Output of a DFT surrogate (not simulated directly):

| Formula | Symmetry | Method | Result |
|---|---|---|---|
| Ba-Zn-In compound BaZn2In5 | Immm | ML-r2SCAN | elastic modulus 55 GPa |
| zirconium(II) fluoride (ZrF2) | Cmce | ML-r²SCAN+rVV10 shifted to the HSE06 gap | optical absorption edge at 1 μm⁻¹ (direct transitions only) 2.0 eV |